Estimates, from a fitted model

Li2CdBr4 shows an ML-estimated band gap of around 4.8 electron volts.

CsCu(PS4)2 shows an ML-estimated band gap of around 1.8 electron volts.

Ag21Li5Rb4Te3S12 shows an ML-estimated band gap of around 1.2 electron volts.

LiZn0.85Cd0.15P shows an ML-estimated band gap of around 2.0 electron volts.

Ga2H16Sb2N2C4O7 shows an ML-estimated band gap of around 3.7 electron volts.

SnK2Se3 shows an ML-estimated band gap of around 1.9 electron volts.

CeCaAs2 shows an ML-estimated band gap of around 1.7 electron volts.

Ga0.8Sb1.2Se0.3 shows an ML-estimated band gap of around 0.77 electron volts.